# Learned estimates of DFT results for materials that may not exist (not first-principles results)

crystal	space group	system	functional	remark	result
I7 Rb1 Y2	P$\bar{1}$	-	ML-r2SCAN+rVV10	without LO-TO splitting	highest-frequency Γ mode without LO–TO splitting 186 cm^-1
Cr1 Ga1 O6 Zr1	P1	temp. 300 K	ML-r2SCAN+U	-	κ$_{L}$ (isotopically pure) 4.0 W/mK
In3 Rh1 S6	R$\bar{3}$	-	ML-r2SCAN	-	conduction-band effective mass 0.59 m_0
Ag1 F1 Se1 Sr1	P4/nmm	(101) surface plane, from the bulk band edges	ML-HSE06	-	E$_{vac}$ − E$_{VBM}$ 4.83 eV
ZrSe$_{3}$ monolayer/TiSe$_{2}$	-	-	ML-r2SCAN+rVV10 with HSE06 band edges	this method failed a lab check	n-type Schottky barrier 0.81 eV
monolayer PtS2 on Al(110)	-	-	ML-r2SCAN+rVV10	-	energy per unit area to separate the interface into unrelaxed slabs 1.01 J/m^2
MoS$_{2}$ monolayer–amorphous Zr$_{0.9}$Mg$_{0.1}$O$_{1.9}$ interface	-	-	ML-r2SCAN with hybrid band edges	a learned potential made the glass; this method failed a lab check	conduction band discontinuity (Zr$_{0.9}$Mg$_{0.1}$O$_{1.9}$ relative to MoS$_{2}$) 2.05 eV
Ag2 Ca1 O4 Si1	P$\bar{4}$2m	(001) surface plane	ML-r2SCAN	-	E$_{vac}$ − E$_{VBM}$ 4.92 eV